crystal, space group, case, method, remark, result
Pd2CdRb, P31m, -, "ML-r2SCAN, quasi-harmonic to first order", -, mean linear thermal expansion at 300 K by r2SCAN 20.3 10⁻⁶/K
CaZn2Hg2Se5, P-3m1, -, ML-r2SCAN+rVV10, -, shear modulus 16.2 GPa
Ga2Rh3La, "P6/mmm, No. 191", "neutral La-site vacancy, La-rich limit", ML-r2SCAN, -, formation energy 4.33 eV
TiIn2La2MgO9, "Cmmm, No. 65", -, ML-r2SCAN+U, without LO-TO splitting, highest zone-center phonon 741 cm⁻¹